Crystal  Space group  System  Functional  Remark  Result
MgCd3Te4  P-43m, No. 215  H_i  an ML model of the study of a defect (r²SCAN+rVV10, against HSE06's band edges)  further charges may be stable  E_form (mid-gap Fermi level, growth conditions favoring the defect) 2.1 eV
Y24Cu7VO48  P1, No. 1  Vac_O^{0}, in the oxygen-rich limit  ML-r²SCAN+U  -  formation energy 1.3 eV
Ca15Sc3Mo4Ir3W  Cm, No. 8  (001) face  ML-DFT (r2SCAN)  -  E_surf 0.5 J/m²
Sc4Ga2Ni7Sb5  P4/m, No. 83  -  ML-DFT (r2SCAN)  -  Drude plasma energy ħΩ_p 2.7 eV
interface of SiGe (Ge fraction 0.46875) with SiGe (Ge fraction 0.78125) on a (001) Ge substrate  -  -  ML-HSE06 with spin–orbit coupling  this method failed a lab check  valence band offset ΔEv (positive if lower in Si0.21875Ge0.78125) -0.2 eV
CaZrO3  Pnma, No. 62  Al_Zr  ML-r²SCAN with HSE06 band edges  further charges may be stable  (-/0) defect level above the top of the valence band 1.2 eV
Pt3NiN  Pm-3m, No. 221  (310) face  ML-DFT (r2SCAN)  -  E_surf 1.3 J/m²
monolayer HfS2/Zn(0001) interface  -  -  ML-r²SCAN+rVV10 with HSE06 band edges  this method failed a lab check  ΦBn 0.3 eV
Ba6Si2NH  P2_1/c, No. 14  -  ML-r²SCAN+rVV10  -  formation enthalpy -0.6 eV per atom
interface of β-Al0.5In0.25Ga1.25O3 with β-Al0.75In0.25GaO3 on a (−201) β-In2O3 substrate  -  -  an ML model of a dielectric-dependent hybrid with spin–orbit coupling  this method failed a lab check  conduction band offset ΔEc (positive if lower in β-Al0.5In0.25Ga1.25O3) 0.2 eV
monolayer ZrSe2 on Sb(0001)  -  -  ML-r²SCAN+rVV10 with HSE06 band edges  this method failed a lab check  ΦBn 0.2 eV
Sr3In2O5F2  I4/mmm  -  ML-DFT (r2SCAN)  -  hole effective mass mh* 0.8 m0
YC2/CdZnTe2(001) stack  -  -  ML-DFT (r2SCAN)  -  energy per unit interface area -0.5 J/m²
Y2Zn3  Immm, No. 71  migration of the Zn vacancy, path: the easiest  ML-r²SCAN on a learned potential's paths  -  migration energy barrier 0.6 eV
Zn2TiO4  Imma, No. 74  -  ML-DFT (r2SCAN)  -  shear modulus of elasticity 66 GPa
In14Hg7B2Se15S2  C2  -  ML-r²SCAN+rVV10  -  static dielectric constant κ 20
MgCO3  P321, No. 150  (01-11) face  ML-DFT (r2SCAN)  -  ionisation energy 6.9 eV
La6V2Ni3O13F7  Cccm  -  ML-r²SCAN+U+rVV10  -  hole effective mass mh* 11 m0
W8Se11S14  P-3, No. 147  -  ML-r²SCAN+rVV10  -  predicted bandgap energy 1.2 eV
La3In7  Im-3m, No. 229  V_La^{0}, in the lanthanum-rich limit  ML-DFT (r2SCAN)  -  formation energy 2.7 eV
K8TlPb6SbO12  P1  -  ML-hybrid DFT (HSE06)  -  predicted bandgap energy 2.2 eV
monolayer ZrNCl/Ag(100) interface  -  -  ML-r²SCAN+rVV10  -  unrelaxed W_sep 0.4 J/m²
AlSb  P6_3mc, No. 186  F_i  an ML model of the study of a defect (r²SCAN, against HSE06's band edges)  further charges may be stable  E_form (mid-gap Fermi level, growth conditions favoring the defect) 1.2 eV
AgBePO4  I-4, No. 82  -  ML-hybrid DFT (HSE06)  -  predicted bandgap energy 4.5 eV
Nb2Se/H-terminated diamond(001) stack  -  -  ML-r²SCAN with HSE06 band edges  this method failed a lab check  ΦBn 4.9 eV
amorphous silicon potassium yttrium oxide (K/(Si+K+Y) = 0.3, Y/(Si+K+Y) = 0.3)  -  -  ML-r²SCAN+rVV10  a learned potential made the glass  energy of formation from the elements -3.2 eV per atom
Ti2AlN(0001) on a ZnGa2O4(110) substrate  -  -  ML-r²SCAN+rVV10  this method failed a lab check  work of separation per unit area 3.8 J/m²
Be3Pt/a-ZrO2 interface  -  -  ML-DFT (r2SCAN)  a learned potential made the glass; this method failed a lab check  effective work function 3.8 eV
As4Se4  P2_1/c, No. 14  -  ML-DFT (r2SCAN)  -  incompressibility 10 GPa
Ni(Nb) alloy at 650 K  -  -  ML-DFT (r2SCAN)  -  ΔG_seg at grain boundaries -0.6 eV
Rb3Na3H4F2  R-3, No. 148  -  ML-DFT (r2SCAN)  -  electron band mass 0.6 m0
CsCu2VSe4  Ama2  -  ML-hybrid DFT (HSE06)  -  predicted bandgap energy 1.8 eV